Compound	Symmetry	Method	Remark	Result
Ra8Sr23MgO32	#47	ML-PBE0	-	predicted band gap Eg 4.59 eV
amorphous Mg43Nb40Al17 oxide	-	ML-r2SCAN+rVV10	a learned potential made the glass	E-modulus 107 GPa
amorphous Ti0.24In0.19Ge0.16Se0.41	-	ML-DFT (r2SCAN)	a learned potential made the glass	low-frequency dielectric constant 24.9
AlN(10-10) covered by NbGe2	-	ML-DFT (r2SCAN)	-	interface energy 2.41 J m⁻²
amorphous Ga0.25Sb0.11S0.64	-	ML-r2SCAN with HSE06's shift	a learned potential made the glass; this method failed a lab check	predicted optical gap E_opt from Tauc extrapolation 2.11 eV
monolayer SnSe contacted by Y(10-10)	-	ML-r2SCAN+rVV10 with HSE06 band edges	this method failed a lab check	Schottky barrier Φn 0.66 eV
monolayer PdS2 on Sb(01-12)	-	ML-r2SCAN+rVV10 with HSE06 band edges	this method failed a lab check	Schottky barrier Φn 0.48 eV
amorphous Si0.15Se0.66S0.19	-	an ML model of a learned potential	-	density ρ 3.24 g/cm3